# Neural-network predictions for real and hypothetical materials (not simulated directly)

[ML-DFT-r2SCAN] Au8La15Ni3Ti4 [P4/mmm]: imaginary dielectric function ε_2 (interband only) at 2 eV = 18